Learned estimates of DFT results for materials that may not exist (not calculations):

ZrAl3Pt3O2 (Immm) / ML-r²SCAN / transverse sound speed 2.40 km/s
Sc38Mn7Si3NiIr28 (I4mm) / ML-r²SCAN / transverse sound speed 2.62 km/s
ScSbSe3 (Pnma) / ML-r2SCAN+rVV10 / transverse sound speed 1.91 km/s
Mg2H8AgN2O4Re (P-1) / ML-r2SCAN+rVV10 / transverse sound speed 2.05 km/s